Approximate values from a learned model for possibly hypothetical materials (not simulated directly).

Crystal & Symmetry & Functional & Enthalpy of formation [eV/atom] \\
\hline
Mg$_{15}$In$_{4}$Ga & P4/mmm & ML-r2SCAN meta-GGA & -0.11 \\